{"formula": "Na4BiIn3S8", "sg": "R-3m", "xc": "ML-DFT-r2SCAN", "mh* [m_0]": 1.0}
{"formula": "C4H7CuNO5", "sg": "P21/c", "xc": "ML-r²SCAN+rVV10", "mh* [m_0]": 15}
{"formula": "CsRb2ZnCl5", "sg": "I4/mcm", "xc": "ML-r²SCAN+rVV10", "mh* [m_0]": 4}
{"formula": "RuPtF6", "sg": "C222", "xc": "ML-DFT-r2SCAN", "mh* [m_0]": 6}
{"formula": "RbGe2VCl8", "sg": "P-1", "xc": "ML-r²SCAN+U+rVV10", "mh* [m_0]": 4}
{"formula": "UTe2O7", "sg": "P-1", "xc": "ML-r²SCAN+rVV10", "mh* [m_0]": 2.8}
{"formula": "CrVMoO6", "sg": "P42nm", "xc": "ML-r²SCAN+U", "mh* [m_0]": 2.8}
{"formula": "Pb7H11NO8Sr", "sg": "P-1", "xc": "ML-r²SCAN+rVV10", "mh* [m_0]": 2.8}
{"formula": "Ca2NiWO6", "sg": "Fm-3m", "xc": "ML-r²SCAN+U", "mh* [m_0]": 2.1}
{"formula": "ScIn7O12", "sg": "R3", "xc": "ML-DFT-r2SCAN", "mh* [m_0]": 5}
{"formula": "SrSi(PO4)2", "sg": "P-3", "xc": "ML-DFT-r2SCAN", "mh* [m_0]": 2.4}
{"formula": "KLaCaO3", "sg": "C2/c", "xc": "ML-DFT-r2SCAN", "mh* [m_0]": 3.1}
{"formula": "NaTaBr6", "sg": "R-3", "xc": "ML-r²SCAN+rVV10", "mh* [m_0]": 2.5}
{"formula": "Na3SnGe2S6", "sg": "Pbam", "xc": "ML-HSE06 with spin-orbit coupling where it matters, averaged at 300 K, over all directions", "HSE06 mean hole effective mass mh* [m_0]": 1.8}
{"formula": "Sm3AuO6", "sg": "P-1", "xc": "ML-DFT-r2SCAN", "mh* [m_0]": 2.1}
{"formula": "KNa2YCl6", "sg": "I-4", "xc": "ML-r²SCAN+rVV10", "mh* [m_0]": 8}
{"formula": "Rb6Si3Hg3Te8Se4", "sg": "P-4m2", "xc": "ML-r²SCAN+rVV10", "mh* [m_0]": 1.1}
{"formula": "RbSr2BiO5", "sg": "P21/c", "xc": "ML-r²SCAN+rVV10", "mh* [m_0]": 7}
{"formula": "TmHBrI", "sg": "P63mc", "xc": "ML-r²SCAN+rVV10", "mh* [m_0]": 1.1}
{"formula": "BaTiGeO5", "sg": "C2/c", "xc": "ML-DFT-r2SCAN", "mh* [m_0]": 2.9}
{"formula": "Ba3MnO4", "sg": "Pmmm", "xc": "ML-r²SCAN+U", "mh* [m_0]": 2.7}
{"formula": "Li2H24C19SN6O15", "sg": "P-1", "xc": "ML-r²SCAN+rVV10", "mh* [m_0]": 14}
{"formula": "PbSn3Se4", "sg": "P21/m", "xc": "ML-r²SCAN+rVV10", "mh* [m_0]": 0.4}
{"formula": "C7H7BN2O", "sg": "P21/c", "xc": "ML-r²SCAN+rVV10", "mh* [m_0]": 5}